{"compound": "La2Ta16VCr3N14", "space_group": "C2/m", "method": "ML-r2SCAN", "average elastic wave velocity vm [km s⁻¹]": 3.66}
{"compound": "InMnS4Sc", "space_group": "Imma, #74", "method": "ML-r2SCAN", "average elastic wave velocity vm [km s⁻¹]": 3.10}
{"compound": "Se2TlTm", "space_group": "R-3m, #166", "method": "ML-r²SCAN+rVV10", "average elastic wave velocity vm [km s⁻¹]": 2.11}
{"compound": "Ag4PdSn3", "space_group": "Pmm2, #25", "method": "ML-r2SCAN", "average elastic wave velocity vm [km s⁻¹]": 1.65}
{"compound": "Cu2AsVO7", "space_group": "Cm", "method": "ML-r2SCAN", "average elastic wave velocity vm [km s⁻¹]": 3.18}
{"compound": "PbTa2O6", "space_group": "P4/mmm", "method": "ML-r²SCAN+U", "average elastic wave velocity vm [km s⁻¹]": 3.49}
{"compound": "ZrGa2Pt", "space_group": "P4/mmm", "method": "ML-r2SCAN", "average elastic wave velocity vm [km s⁻¹]": 2.70}
{"compound": "CuF8Pd2Zn", "space_group": "P-6m2, #187", "method": "ML-r2SCAN", "average elastic wave velocity vm [km s⁻¹]": 2.35}
{"compound": "AlBi3In2Mg6O18", "space_group": "R3, #146", "method": "ML-r2SCAN", "average elastic wave velocity vm [km s⁻¹]": 3.92}
{"compound": "Ag5Ca2Zn4", "space_group": "P4/n, #85", "method": "ML-r2SCAN", "average elastic wave velocity vm [km s⁻¹]": 1.89}
{"compound": "N15H13F", "space_group": "Cc", "method": "ML-r²SCAN+rVV10", "average elastic wave velocity vm [km s⁻¹]": 2.23}
{"compound": "Mn2ZnC", "space_group": "R3m", "method": "ML-r2SCAN", "average elastic wave velocity vm [km s⁻¹]": 4.05}
{"compound": "CoNi", "space_group": "Cm, #8", "method": "ML-r2SCAN", "average elastic wave velocity vm [km s⁻¹]": 3.55}
{"compound": "AlFeMo", "space_group": "P-6m2, #187", "method": "ML-r2SCAN", "average elastic wave velocity vm [km s⁻¹]": 3.99}
{"compound": "Ag2Mn2Y", "space_group": "I4/mmm, #139", "method": "ML-r2SCAN", "average elastic wave velocity vm [km s⁻¹]": 2.35}
{"compound": "CaF6MgMn", "space_group": "P-31c, #163", "method": "ML-r²SCAN+U", "average elastic wave velocity vm [km s⁻¹]": 3.67}